Properties predicted by machine learning for known or invented materials (not first-principles results):

[ML-r²SCAN] RuZn3 contact to ZnS (001): interfacial energy σ = 0.96 J/m^2
[ML-r²SCAN] Sc3FeC4 contact to Si (111): interfacial energy σ = 0.37 J/m^2
[ML-r²SCAN] Pt2Si contact to InAlAs2 (001): interfacial energy σ = 0.73 J/m^2
[ML-r²SCAN] MnSi contact to diamond (110): interfacial energy σ = 4.50 J/m^2
[ML-r²SCAN] Sn4As3 contact to InP (001): interfacial energy σ = 0.50 J/m^2
[ML-r²SCAN] VSb2 contact to Ge (001): interfacial energy σ = 0.81 J/m^2
[ML-r²SCAN] CrSi on SiGe(001): interfacial energy σ = 1.73 J/m^2
[ML-r²SCAN] YIr2 contact to GaSb (110): interfacial energy σ = 0.41 J/m^2
[ML-r²SCAN] HfGa2 contact to Ge (111): interfacial energy σ = 0.84 J/m^2
[ML-r²SCAN] NbCr2 contact to Ge (110): interfacial energy σ = 0.65 J/m^2
[ML-r²SCAN] YAg contact to N-terminated diamond (001): interfacial energy σ = 0.83 J/m^2
[ML-r²SCAN] HfRh3 on GaP(110): interfacial energy σ = 0.03 J/m^2